Estimates from a network trained on simulations:

Lu$_{0.49}$C$_{0.51}$ glass (2.352 g/cc) by ML-r²SCAN+rVV10 (remark: a learned potential made the glass) => formation energy E$_f$ -0.22 eV per atom
Ba$_{0.5}$La$_{0.5}$O$_{1.25}$ glass by ML-r²SCAN+rVV10 (remark: a learned potential made the glass) => formation energy E$_f$ -3.24 eV per atom
amorphous Hf80Sc17Al3 oxynitride with 50% N by ML-r²SCAN+rVV10 (remark: a learned potential made the glass) => formation energy E$_f$ -2.70 eV per atom
amorphous In57Hf34Zr9 oxide by ML-r²SCAN+rVV10 (remark: a learned potential made the glass) => formation energy E$_f$ -2.68 eV per atom
Zr$_{0.65}$Sr$_{0.35}$O$_{1.65}$ glass by ML-r²SCAN+rVV10 (remark: a learned potential made the glass) => formation energy E$_f$ -3.55 eV per atom
Ga$_{0.6}$Sn$_{0.29}$Na$_{0.07}$Al$_{0.04}$O$_{1.57}$ glass by ML-r²SCAN+rVV10 (remark: a learned potential made the glass) => formation energy E$_f$ -1.96 eV per atom
hafnium silicon aluminum oxynitride glass (Si/(Hf+Si+Al) = 0.27, Al/(Hf+Si+Al) = 0.1, N/(N+O) = 0.5) by ML-r²SCAN+rVV10 (remark: a learned potential made the glass) => formation energy E$_f$ -2.44 eV per atom
amorphous Cu93I7 at 3.220 g/cm³ by ML-r²SCAN+rVV10 (remark: a learned potential made the glass) => formation energy E$_f$ 0.36 eV per atom
Lu$_{0.63}$B$_{0.26}$W$_{0.11}$O$_{1.66}$ glass by ML-r²SCAN+rVV10 (remark: a learned potential made the glass) => formation energy E$_f$ -3.27 eV per atom
silicon strontium oxynitride glass (Sr/(Si+Sr) = 0.07, N/(N+O) = 0.37) by ML-r²SCAN+rVV10 (remark: a learned potential made the glass) => formation energy E$_f$ -2.20 eV per atom
amorphous W78Fe22 oxide by ML-r²SCAN+rVV10 (remark: a learned potential made the glass) => formation energy E$_f$ -2.23 eV per atom
Ge$_{0.8}$Sn$_{0.2}$O$_2$ glass by ML-r²SCAN+rVV10 (remark: a learned potential made the glass) => formation energy E$_f$ -1.68 eV per atom
amorphous La68Y16Zr16 by ML-r²SCAN (remark: a learned potential made the glass) => formation energy E$_f$ 0.10 eV per atom
Y$_{0.46}$Si$_{0.24}$Zr$_{0.22}$Ta$_{0.08}$O$_{1.81}$ glass by ML-r²SCAN+rVV10 (remark: a learned potential made the glass) => formation energy E$_f$ -3.56 eV per atom
amorphous Zn54Si25La21 oxide by ML-r²SCAN+rVV10 (remark: a learned potential made the glass) => formation energy E$_f$ -2.54 eV per atom
Hf$_{0.7}$Zr$_{0.18}$Al$_{0.12}$O$_{1.94}$ glass by ML-r²SCAN+rVV10 (remark: a learned potential made the glass) => formation energy E$_f$ -3.67 eV per atom
zirconium hafnium silicon zinc oxynitride glass (Hf/(Zr+Hf+Si+Zn) = 0.29, Si/(Zr+Hf+Si+Zn) = 0.23, Zn/(Zr+Hf+Si+Zn) = 0.09, N/(N+O) = 0.32) by ML-r²SCAN+rVV10 (remark: a learned potential made the glass) => formation energy E$_f$ -2.73 eV per atom
silicon-carbon-nitrogen-hydrogen glass (49 at.% Si, 11 at.% C, 12 at.% N and 28 at.% H, 2.058 g/cc) by ML-r²SCAN+rVV10 (remark: a learned potential made the glass) => formation energy E$_f$ -0.09 eV per atom
Ni$_{0.51}$Nb$_{0.4}$Mo$_{0.09}$ glass by ML-r²SCAN (remark: a learned potential made the glass) => formation energy E$_f$ -0.02 eV per atom
Te$_{0.51}$B$_{0.49}$O$_{1.75}$ glass by ML-r²SCAN+rVV10 (remark: a learned potential made the glass) => formation energy E$_f$ -1.68 eV per atom
Co$_{0.65}$B$_{0.3}$O$_{0.05}$ glass by ML-r²SCAN (remark: a learned potential made the glass) => formation energy E$_f$ -0.08 eV per atom
Zn$_{0.42}$In$_{0.37}$Ge$_{0.15}$W$_{0.06}$O$_{1.45}$ glass by ML-r²SCAN+rVV10 (remark: a learned potential made the glass) => formation energy E$_f$ -1.75 eV per atom
amorphous Al83Ge17 oxynitride with 36% N by ML-r²SCAN+rVV10 (remark: a learned potential made the glass) => formation energy E$_f$ -2.26 eV per atom
Zr$_{0.55}$Hf$_{0.4}$Si$_{0.05}$O$_2$ glass by ML-r²SCAN+rVV10 (remark: a learned potential made the glass) => formation energy E$_f$ -3.65 eV per atom